## V6Mo5Ni in Immm
ML-DFT (r2SCAN) results
lowest plasmon excitation energy: 11.1 eV

## Ni5Mo in P-62m
ML-DFT (r2SCAN) results
lowest plasmon excitation energy: 11.4 eV

## tetragonal ZnPd3Ca2As4 in P-4m2
ML-DFT (r2SCAN) results
lowest plasmon excitation energy: 15.1 eV

## orthorhombic ordered BaIn2.2Ga0.8 in Pmmm
ML-DFT (r2SCAN) results
lowest plasmon excitation energy: 10.6 eV

## hexagonal NiZrSb in P-6m2
ML-DFT (r2SCAN) results
lowest plasmon excitation energy: 17.1 eV

## tetragonal Al5Mn2Nb in I4/mmm
ML-DFT (r2SCAN) results
lowest plasmon excitation energy: 17.8 eV

## rhombohedral Zn3Y2Si in R32
ML-DFT (r2SCAN) results
lowest plasmon excitation energy: 14.1 eV

## monoclinic HgHf3O in C2/m
ML-DFT (r2SCAN) results
lowest plasmon excitation energy: 14.7 eV

## tetragonal Pt6In5Sr4SeO24 in I4/mmm
ML-DFT (r2SCAN) results
lowest plasmon excitation energy: 1.9 eV

## tetragonal Ce4Te7 in P-42m
ML-r2SCAN+rVV10 results
lowest plasmon excitation energy: 15.3 eV

## trigonal Al3Cu2PdCa3 in P-3m1
ML-DFT (r2SCAN) results
lowest plasmon excitation energy: 12.3 eV

## cubic V4SbSe8 in F-43m
ML-DFT (r2SCAN) results
lowest plasmon excitation energy: 19.5 eV

## hexagonal AlIr3Ta2 in P63/mmc
ML-DFT (r2SCAN) results
lowest plasmon excitation energy: 21.1 eV

## BaSmMgGa in F-43m
ML-DFT (r2SCAN) results
lowest plasmon excitation energy: 10.2 eV

## CaLa6Hf14C8N6 in Amm2
ML-DFT (r2SCAN) results
lowest plasmon excitation energy: 15.1 eV

## tetragonal Pt4Rh4Ni in I4/mmm
ML-DFT (r2SCAN) results
lowest plasmon excitation energy: 20.2 eV

## SrLa2NiTe5 in P21/m
ML-DFT (r2SCAN) results
lowest plasmon excitation energy: 13.9 eV

## La2In6Ga in P-3m1
ML-DFT (r2SCAN) results
lowest plasmon excitation energy: 11.8 eV

## hexagonal ZrTaS4 in P-6m2
ML-r2SCAN+rVV10 results
lowest plasmon excitation energy: 1.1 eV

## tetragonal SnPd4Tb2Ge3 in P-4m2
ML-DFT (r2SCAN) results
lowest plasmon excitation energy: 14.4 eV

## AgSc3Al4 in Pmma
ML-DFT (r2SCAN) results
lowest plasmon excitation energy: 14.0 eV

## orthorhombic Nb2B in Pnnm
ML-DFT (r2SCAN) results
lowest plasmon excitation energy: 21.6 eV

## cubic SnCu6Y12 in Im-3
ML-DFT (r2SCAN) results
lowest plasmon excitation energy: 12.4 eV

## Mg2Zn17 in R-3m
ML-DFT (r2SCAN) results
lowest plasmon excitation energy: 11.8 eV